## C<sub>6</sub>H<sub>12</sub>Li<sub>2</sub>O<sub>12</sub>S<sub>2</sub> (space group P-1, No. 2)
ML-r2SCAN+rVV10 results
estimated E<sub>gap</sub>: 3.5 eV

## Al<sub>4</sub>Co<sub>9</sub>ScVZr (space group Cmm2, No. 35)
ML-r2SCAN results
estimated E<sub>gap</sub>: 0.0 eV